Predictions of a model fitted to DFT for known or invented materials.

We ran ML-r²SCAN on Ag2In3ScSe5S2 [Cc, No. 9] (remark: without LO-TO splitting) and found that its highest optical phonon frequency at Γ is 349 1/cm. When La2Lu3Ga3O12 (lanthanum lutetium gallium oxide) [P-4m2, No. 115] is calculated with ML-r²SCAN (remark: without LO-TO splitting), the highest optical phonon frequency at Γ is 703 1/cm.